Estimated by a model fitted to DFT

Within ML-r2SCAN+rVV10, hexagonal Hf5Al3N(10-10)/cubic SiC2N4(110) (remark: this method failed a lab check: work of separation) is found to have an interface separation energy of 0.67 J m-2. Within ML-r2SCAN+rVV10, monoclinic ZnSiO3(100)/trigonal Pr2O3(0001) is found to have an interface separation energy of 1.41 J m-2. P63/mcm Ti5Si3(10-11) on Pnma CoB(210) was studied in ML-r2SCAN+rVV10, where its interface separation energy equals 4.11 J m-2. fcc Cu(110)/cubic CsPbBr3(110) was studied in ML-r2SCAN+rVV10 (remark: this method failed a lab check: work of separation), where its interface separation energy equals 0.71 J m-2. Within ML-r2SCAN+rVV10, Fd-3m C(100) on P4/nmm NdSF(001) is found to have an interface separation energy of 1.61 J m-2. Mg(0001) on Na2O(111) (antifluorite structure) was studied in ML-r2SCAN+rVV10 (remark: this method failed a lab check: a work of adhesion's change between two substrates), where its work of interfacial separation per unit area equals 0.28 J m-2. cubic LaMg(100)/cubic Rb2Se(110) was studied in ML-r2SCAN+rVV10 (remark: this method failed a lab check: work of separation), where its interface separation energy equals 0.61 J m-2. cubic LaRu2(111)/rhombohedral Al2O3(0001) was studied in ML-r2SCAN+rVV10 (remark: this method failed a lab check: work of separation), where its interface separation energy equals 2.21 J m-2. Within ML-r2SCAN+rVV10, hexagonal Zr5Ge3(10-10)/cubic Ir(100) is found to have an interface separation energy of 5.65 J m-2. Within ML-r2SCAN+rVV10, orthorhombic SrSnO3(001)/half-Heusler VFeSb(110) is found to have an interface separation energy of 2.62 J m-2. cubic ZrC(100)/orthorhombic Ca3VN3(001) was studied in ML-r2SCAN+rVV10 (remark: this method failed a lab check: work of separation), where its interface separation energy equals 2.38 J m-2. hexagonal WC(11-20)/tetragonal MoSi2(101) was studied in ML-r2SCAN+rVV10, where its interface separation energy equals 3.76 J m-2.